compound; space group; functional; remark; estimated band gap [eV]
CsAcSiSe4; P21/m; ML-DFT-HSE06; -; 3.15
NaHP2O6; C2/c; ML-DD-r²SCANH; -; 10.54
K2Pb(SeO4)2; R-3m; ML-DFT-HSE06; -; 5.36
Rb3Ag2GaS4; Pna21; ML-DFT-HSE06; -; 2.99
Ti2Ga2O7; P1; ML-DFT-HSE06; -; 4.44
Sr2NdAlO5; P21; ML-DD-r²SCANH; 4f levels left out; 6.71
NaNpTaMoO8; P-1; ML-GW (G₀W₀@HSE06); -; 2.35
K4Sr4Be3As4P2; P4mm; ML-DFT-HSE06; -; 1.48